Rough figures, taken from calculations and perturbed at random.

With exchange and correlation described by approximate DFT-r2SCAN, the segregation energy (from the interior of Si0.5Ge0.5) for H in an interfacial interstitial site of the Si<sub>0.5</sub>Ge<sub>0.5</sub>/Ge(001) heterostructure (0.78×10¹⁴ atoms/cm²) (remark: the alloy is an ordered stand-in) is about 0.00 eV.
Approximate DFT-r2SCAN predicts the top of the highest hop in which the guest moves for vacancy-mediated vanadium diffusion on the Ag sublattice in fcc Ag to be 0.7 eV.
Approximate DFT-HSE06 migration barrier (in all three dimensions) for Br migration by the interstitial mechanism in In2O3 (Ia-3, bixbyite, charge -1) (remark: In r2SCAN a form with the displaced host atom further from the guest, or the host further rearranged, lies up to 0.3 eV below the lowest compact form): about 2.4 eV.
For the segregation energy (from the interior of Si) for Br in an interfacial interstitial site of the Si<sub>0.75</sub>Ge<sub>0.25</sub>/Si(001) heterostructure (1.69×10¹⁴ atoms/cm²) (remark: the alloy is an ordered stand-in), the approximate DFT-r2SCAN value is about -0.13 eV.
[approximate DFT-r2SCAN] The segregation energy (from the interior of Ge) for Br as an interstitial at the interface of Ge on Si(110) (0.8×10¹⁴ per cm²) (remark: another sort of site lies lower) is about 0.05 eV.
Method: approximate r²SCAN+rVV10 with HSE06 band edges; property: conduction offset (film less substrate); structure: the rubidium hexachlorostannate (111) (Fm-3m)/calcium chromate (100) (I4<sub>1</sub>/amd) heterojunction; value: 0.2 eV.
Note that the approximate r²SCAN+rVV10 with HSE06 band edges hole barrier from the lower sheet into the upper for a bilayer with tungsten ditelluride on top of Mo<sub>0.25</sub>W<sub>0.75</sub>Se<sub>2</sub> (remark: this method failed a lab check: barrier for holes) is -1.0 eV.
The electron barrier from the first layer into the second that approximate HSE06 + spin-orbit coupling assigns to In0.75Ga0.25P/AlAs0.5625Sb0.4375 on GaP0.375Sb0.625(001) is about 0.41 eV.
Evaluating the electron barrier from the lower sheet into the upper for a bilayer with PtSeTe on top of PtSeS with approximate r²SCAN+rVV10 with HSE06 band edges gives about 0.43 eV.
This section concerns a substitutional Cd impurity (Ga or In site) at the In<sub>0.25</sub>Ga<sub>0.75</sub>N/GaN(0001) interface (2.85×10¹⁴ atoms/cm²) (remark: a nearly equal site gives another shift), whose segregation energy (from the interior of In0.25Ga0.75N) in approximate DFT-r2SCAN is about 0.04 eV.
Turning to Pnma CaSc2O4(001) on Pm-3m LaAlO3(110), the approximate r²SCAN+rVV10 with HSE06 band edges conduction offset (film less substrate) amounts to 0.13 eV.
The binding energy (positive if they attract) (between neutral defects) that approximate DFT-HSE06 assigns to a Mg–K defect pair (Mg<sub>Si</sub>–K<sub>i</sub>) in α-quartz O<sub>2</sub>Si (remark: the host may rearrange around Mg_Si(0)) is about 6.75 eV.
For the electron barrier from the first layer into the second for In0.125Ga0.875N/GaN on Al0.125Ga0.875N(0001), the approximate HSE06 + spin-orbit coupling value is 0.52 eV.
